# Learned estimates of DFT results for known or invented materials (not calculations)

Sr4Nb2O9 [F-43m]
functional: ML-HSE06
electronic permittivity: 3.3

rhombohedral GdBO3 [R-3c]
functional: ML-HSE06
electronic permittivity: 3.2

triclinic Y4ScInTe3S6 [P-1]
functional: ML-r2SCAN
electronic permittivity by r2SCAN: 7.0

monoclinic Ti(TeO3)2 [P2_1/c]
functional: ML-HSE06, on the structure from r²SCAN
electronic permittivity in HSE06: 4.2

rhombohedral RbNbO3 [R3m]
functional: ML-HSE06
electronic permittivity: 4.4

trigonal BaPaNO6 [P312]
functional: ML-r2SCAN
electronic permittivity by r2SCAN: 3.5

triclinic Ba4Cu2SnP2SeS11 [P1]
functional: ML-r2SCAN
electronic permittivity by r2SCAN: 5.5

IrPSe [Pbca]
functional: ML-r2SCAN
electronic permittivity by r2SCAN: 15

orthorhombic Ag2CdGeTe4 [Pna2_1]
functional: ML-r2SCAN
electronic permittivity: 11

tetragonal CuSnF4 [P4/nmm]
functional: ML-HSE06
electronic permittivity: 3.1

triclinic Ti3Nb3Ag3MoO18 [P-1]
functional: ML-r²SCAN0
electronic permittivity: 4.9

orthorhombic RbK3Te4 [Pmm2]
functional: ML-HSE06
electronic permittivity: 4.8

trigonal MgCd4Se5 [P3m1]
functional: ML-HSE06
electronic permittivity: 5.5

trigonal Ge3O2Se [P3m1]
functional: ML-r²SCAN and r²SCAN+rVV10
electronic permittivity: 8.0

cubic Ba2Y2Ta2PtO11 [P2_13]
functional: ML-r2SCAN
electronic permittivity by r2SCAN: 4.7

orthorhombic Lu2TiO5 [Cmcm]
functional: ML-r2SCAN
electronic permittivity: 4.2

monoclinic GaBe15Se16 [Cm]
functional: ML-r2SCAN
electronic permittivity by r2SCAN: 6.0

triclinic MnGa2TeSe3 [P1]
functional: ML-r2SCAN
electronic permittivity by r2SCAN: 7.0

monoclinic BeB2O4 [P2_1/c]
functional: ML-r2SCAN
electronic permittivity by r2SCAN: 2.9

KNaNb4P2S20 [P1]
functional: ML-HSEsol
electronic permittivity: 5.0

monoclinic AuSbS [P2_1]
functional: ML-r2SCAN
electronic permittivity by r2SCAN: 15

orthorhombic LiMgH3 [Pmma]
functional: ML-r2SCAN
electronic permittivity: 3.5

Tl3Sc(AsO4)4 [C2/c]
functional: ML-r2SCAN
electronic permittivity: 4.0

YGa2BO6 [C2/c]
functional: ML-r2SCAN
electronic permittivity: 3.5